Machine-learning estimates for materials that may not exist (not simulated directly):

Within ML-r2SCAN+rVV10, amorphous Sr53Al47 oxynitride with 9% N (remark: a learned potential made the glass) is found to have a modulus of elasticity of 79 GPa.
Sr₄SnO₆ (space group Cmce) was studied in ML-r2SCAN meta-GGA, where its formation energy per atom equals -2.76 eV per atom.
K₂Cu₄Co₂Se₅ (space group I4/mmm) was studied in ML-DFT (PBEsol), where its bulk modulus B equals 50.9 GPa.
Within ML-r2SCAN meta-GGA, the crystalline HfCuN₂/a-Al₂O₃ interface (remark: a learned potential made the glass; this method failed a lab check) is found to have a Φm,eff of 4.13 eV.
Within ML-r2SCAN meta-GGA, a (001) slab of Cd₇Cu₈Ni₄O₁₉ (space group P-1) is found to have an E_vac − E_VBM of 4.19 eV.
Be₂SiC₂ (space group P-4m2) was studied in ML-r2SCAN meta-GGA (remark: without LO-TO splitting), where its top zone-centre optical mode equals 938 cm-1.
Vacancy-mediated zinc self-diffusion in IGZO (ZnInGaO₄) (space group R3m) (ion charge: 2, path: the easiest) was studied in ML-r2SCAN on a learned potential's paths, where its migration energy equals 1.28 eV.
Within ML-r2SCAN meta-GGA, RbNaScF₅ (space group C2/c) is found to have a formation energy per atom of -3.65 eV per atom.
Within ML-r2SCAN with HSE06 band edges, the YNi₃/GaP (110) contact (remark: this method failed a lab check) is found to have an n-type barrier height of 1.11 eV.
Within ML-r2SCAN+U, Tl4FeCr3O8 (space group C2/m) is found to have an effective mass of a hole (m*h) of 3.7 mₑ.
Sc9As (space group Cmcm) was studied in ML-r2SCAN+rVV10, where its predicted electronic band gap equals 0.00 eV.
Within ML-r2SCAN+rVV10, Be₂CSN₂ (space group Pmn2₁) is found to have a predicted electronic band gap of 2.54 eV.